# Neural-network predictions for known or invented materials (not calculations)

With ML-r2SCAN on a learned potential's paths, we obtain for migration of the Ca vacancy in calcia (space group #225) (ion charge: 2, path: the easiest) a diffusion barrier of 2.05 eV. With ML-HSE06, we obtain for CoGeTe (space group #14) a predicted energy band gap of 0.71 eV. With ML-r2SCAN+rVV10, we obtain for a Mg(10-10) contact to monolayer SnO an unrelaxed work of separation W_sep of 0.37 J m-2. With an ML model of a dielectric-dependent hybrid + SOC, we obtain for the BiAl0.5Lu0.5O3/Ca0.5Pb0.5Sn0.5Ti0.5O3 interface grown on PbSn0.5Ti0.5O3(001) (remark: this method failed a lab check) a CBM of Ca0.5Pb0.5Sn0.5Ti0.5O3 relative to BiAl0.5Lu0.5O3 of 0.34 eV. With an ML model of a dielectric-dependent hybrid + SOC, we obtain for the LaScO3/PbTiO3 interface grown on LaScO3(001) (remark: this method failed a lab check) a CBM of PbTiO3 relative to LaScO3 of -2.75 eV. With ML-r2SCAN+rVV10, we obtain for Ag(111) on top of CoSi2(111) (remark: this method failed a lab check) a work of separation of 2.40 J m-2. With ML-HSE06 + SOC, we obtain for the InAs0.5P0.5/ZnS0.4375Te0.5625 interface grown on In0.875Ga0.125P(001) (remark: this method failed a lab check) a CBM of ZnS0.4375Te0.5625 relative to InAs0.5P0.5 of 0.91 eV. With ML-r2SCAN, we obtain for glassy Hf0.69Sn0.31O2 (remark: a learned potential made the glass) a static relative permittivity ε_r of 17.4. Calculations on LiLaTe2 (space group Pmmn) with ML-G0W0 with spin-orbit coupling yield a predicted energy band gap of 1.75 eV. Calculations on a neutral Gd vacancy in Gd (space group P63/mmc) (Gd-rich) with ML-r2SCAN yield a formation energy E_f of 1.88 eV. With ML-r2SCAN, we obtain for CsUO2(SO3)F (space group #14) a compression modulus of 33.8 GPa. With ML-r2SCAN, we obtain for Pt15VS16 (space group #42) a G-modulus of 31.3 GPa. Calculations on LiGaMo2O8 (space group #2) with ML-HSE06 yield a clamped-ion dielectric permittivity ε(∞) of 3.47. Calculations on glassy Si0.64Ca0.21B0.15O1.715 with ML-r2SCAN+rVV10 (remark: a learned potential made the glass) yield a density of 2.43 g/cc. With ML-r2SCAN+rVV10, we obtain for the La6ZnSe5(112) surface (space group #12) a surface energy of 0.79 J m-2. With ML-r2SCAN, we obtain for Hg2SnGeNi4 (space group #82) a predicted energy band gap of 0.00 eV. Calculations on the Hf3Nb2Ge3(0001) surface (space group #193) with ML-r2SCAN yield a work function φ of 3.58 eV. Calculations on glassy As24La27Se49 with ML-r2SCAN+rVV10 (remark: a learned potential made the glass) yield a density of 5.51 g/cc. Calculations on HfO2(100) [P42/nmc]/BaAu2V4(001) [Fddd] with ML-r2SCAN+rVV10 (remark: this method failed a lab check) yield a work of separation of 1.22 J m-2. Calculations on the β-Al1.25In0.25Ga0.5O3/β-AlIn0.25Ga0.75O3 interface grown on β-Ga2O3(010) with an ML model of a dielectric-dependent hybrid + SOC (remark: this method failed a lab check) yield a CBM of β-AlIn0.25Ga0.75O3 relative to β-Al1.25In0.25Ga0.5O3 of -0.13 eV. Calculations on the Mn2GeO6(610) surface (space group #51) with ML-r2SCAN yield a surface energy of 1.33 J m-2. With ML-r2SCAN, we obtain for K2LaF5 (space group #123) a clamped-ion dielectric permittivity ε(∞) of 2.06. Calculations on TiMo6Se14F12 (space group R-3m) with ML-r2SCAN+D4 yield an enthalpy of formation of -1.65 eV per atom. With ML-r2SCAN, we obtain for La5CuTi2O7S5 (space group #25) a predicted energy band gap of 1.22 eV.